A fitted model's guesses for possibly hypothetical materials (not calculations).

Within ML-r2SCAN, monoclinic Hf2La2O7 (P21/c, monoclinic) is found to have a formation energy of -3.76 eV per atom. trigonal AgMg3Ca2As4 (P-3m1, trigonal) was studied in ML-r2SCAN, where its formation energy equals -0.94 eV per atom. monoclinic Pt2Rh5Mo2 (C2/m, monoclinic) was studied in ML-r2SCAN, where its formation energy equals -0.20 eV per atom. Within ML-r2SCAN, Ca4Au5In3 (Cm) is found to have a formation energy of -0.75 eV per atom.